Calculated results with some random noise added

approximate r2SCAN run on cuprite Cu2O, Br interstitial with charge +1 (remark: The lowest form's or the saddle's largest moves, in the smaller cell and then in HSE06, add up to over 0.8 Å, so HSE06's value is less sure; At the lowest form the closed shell isn't the lowest electronic state; In r2SCAN, at the lowest form, the triplet lies only +0.01 eV from the closed shell before it relaxes, and no path was calculated in it) finished: energy barrier for diffusion (excluding formation) (in all three dimensions) = 0.2 eV
approximate HSE06 run on rutile SnO2, Ga_Sn-Sb_Sn complex finished: transition level below conduction band (+1/0) = 2.56 eV
approximate HSE06 run on zinc-blende BN, Be on B's site next to C on B's site finished: pair binding energy at total charge -2 = 0.08 eV
approximate HSE06 run on rhombohedral LaAlO3 (space group R-3c), complex of a fluorine atom occupying an oxygen site and strontium replacing a lanthanum atom finished: +1/0 level, VBM-referenced = 0.27 eV
approximate HSE06 run on ferroelectric orthorhombic HfO2, complex of Al replacing a Hf atom and a Si atom occupying a Hf site (remark: the host may rearrange around Al_Hf–Si_Hf(+1); the host may rearrange around Al_Hf–Si_Hf(+2)) finished: ε(+2/+1) referenced to the valence band edge = 0.02 eV
approximate HSE06 run on hexagonal La2O3, complex of Y occupying one La site and Y on the La sublattice at nearest-neighbour separation finished: transition level below conduction band (0/-1) = -0.07 eV
approximate HSE06 run on α-Al2O3, 1NN complex of Hf substituting for Al with the O vacancy finished: charge transition level (+3/+2) below the conduction band minimum = 5.2 eV
approximate HSE06 run on zinc-blende GaAs, nearest-neighbour pair of Ga at a site normally held by As and Be substituting for Ga finished: -1/-2 thermodynamic level (from VBM) = 1.28 eV
approximate HSE06 run on Hf0.5Zr0.5O2 in hafnia's polar orthorhombic form, with Hf and Zr in alternate (001) planes, N in place of one O atom (remark: the host may rearrange around N_O(+7); N_O(+7) may not be converged; the host may rearrange around N_O(+5); N_O(+5) may not be converged) finished: ε(+7/+5) − E_V = 0.83 eV
approximate r2SCAN run on Ga2O3, diffusing Ta interstitials in charge state +3, β-phase (remark: In r2SCAN a form with the displaced host atom further from the guest, or the host further rearranged, lies up to 0.5 eV below the lowest compact form) finished: kinetic barrier to long-range diffusion (along [0 0 1]) = 1.3 eV
approximate HSE06 run on α-GaN, B_Ga-Mn_Ga complex finished: energy lowering upon pairing, B_Ga(0) + Mn_Ga(-1) → B_Ga–Mn_Ga(-1) = 0.86 eV
approximate HSE06 run on bixbyite Y2O3, interstitial O paired with interstitial O finished: binding energy evaluated at mid-gap = -1.15 eV
approximate HSE06 run on HfSiO4 (space group I41/amd), P interstitial carrying total charge +5, zircon-type (remark: r2SCAN's barrier changed by -0.31 eV from the smaller supercell to the larger, so it may not be converged in the cell's size; In r2SCAN a form with the displaced host atom further from the guest, or the host further rearranged, lies up to 0.6 eV below the lowest compact form) finished: hopping barrier for long-range diffusion (along [0 0 1]) = 1.48 eV
approximate HSE06 run on 2H-AlN, nearest-neighbor pair of an extra, interstitial nitrogen atom and an Y_Al substitution finished: energy lowering upon pairing, Y_Al(0) + N_i(+1) → Y_Al–N_i(+1) = -0.22 eV
approximate HSE06 run on zinc-blende GaP (space group F-43m), Si atom occupying a Ga site paired with Zn on the Ga site finished: charge-neutral pair binding energy = 2.77 eV
approximate HSE06 run on ZB InP, V_In vacancy (remark: v_In can rearrange into a lower defect) finished: transition level above valence band (-1/-2) = 0.95 eV
approximate HSE06 run on silicon, substitutional Al on the Si site and a single Al atom replacing Si side by side finished: binding energy (positive if they attract) (Fermi level at the conduction band's bottom) = -0.81 eV
approximate HSE06 run on crystalline InGaZnO4, with Ga and Zn ordered in rows, W on In's site next to a vacancy of Ga (remark: W_In–v_Ga can rearrange into a lower defect) finished: charge transition level (+2/+1) below the conduction band minimum = 2.12 eV
approximate HSE06 run on alpha-quartz SiO2, C_O substitution paired with a H atom at an interstitial site finished: pair binding energy at total charge -1 = 4.71 eV
approximate HSE06 run on cubic In2O3, Al on In's site next to C on O's site finished: neutral binding energy = 1.08 eV
approximate r2SCAN run on fluorite-type NiSi2, B(i) finished: diffusion barrier (at least along [1 0 0]) = 0.27 eV
approximate HSE06 run on zinc-blende AlAs (space group F-43m), Te_As-V_Al complex (remark: v_Al(+1) can rearrange into a lower defect; v_Al can rearrange into a lower defect) finished: complex binding energy with E_F at the valence band's top = 0.57 eV
approximate HSE06 run on beta-Si3N4 (space group P63/m), nearest-neighbour configuration of Hf occupying one Si site and Al on the Si sublattice (remark: some electrons of Al_Si–Hf_Si(-3) may be the host's own; some electrons of Hf_Si(-2) may be the host's own) finished: fixed-charge binding energy for Al_Si(-1) + Hf_Si(-2) → Al_Si–Hf_Si(-3) = -0.57 eV
approximate HSE06 run on zinc-blende GaSb, zinc substituting for gallium paired with a missing antimony atom finished: location of ε(+2/0) above the valence band edge = -0.08 eV
approximate HSE06 run on ZnS, O on the S site paired with a S vacancy in charge state +2, zinc-blende finished: rate-limiting migration barrier (in all three dimensions) = 1.84 eV
approximate HSE06 run on monoclinic ZrO2 (space group P21/c), complex of scandium in place of one zirconium atom and substitutional yttrium on the zirconium sublattice finished: binding energy (positive if they attract) (Sc_Zr(-1) + Y_Zr(-1) → Sc_Zr–Y_Zr(-2)) = -0.25 eV
approximate HSE06 run on 4H-SiC, missing C atom beside Cl in place of one C atom (remark: Cl_C–v_C(+4) may not be converged) finished: binding energy associated with Cl_C(+3) + v_C(+1) → Cl_C–v_C(+4) = -0.47 eV
approximate HSE06 run on alpha-Ge, Al_Ge-Si_Ge complex finished: binding energy (positive if they attract) (between neutral defects) = 0.26 eV
approximate HSE06 run on sinoite (Si2N2O), one Al atom in place of a host Si atom as a nearest neighbour of the Al_Si substitutional defect finished: E(0/-1) − E_VBM = 0.84 eV
approximate HSE06 run on B4 ZnO, N_O substitutional defect and S occupying one O site side by side (remark: N_O–S_O can rearrange into a lower defect) finished: binding energy at E_F = the conduction band's bottom = -0.36 eV
approximate r2SCAN run on MoS2 (space group P63/mmc), Se(S) diffusing via V(S) with charge 0, bulk 2H (remark: At the highest saddle the closed shell isn't the lowest electronic state; If the spin changes on the way, to 2 unpaired electrons, the barrier in r2SCAN could be as low as 2.49 eV; If the spin changes on the way, to 2 unpaired electrons, the barrier in HSE06 could be as low as 2.41 eV) finished: migration barrier (within the (0 0 1) plane) = 2.91 eV
approximate HSE06 run on rock-salt MgO, magnesium vacancy beside a sodium atom occupying a magnesium site finished: pair binding energy for a Fermi level at the conduction band's bottom = -1.15 eV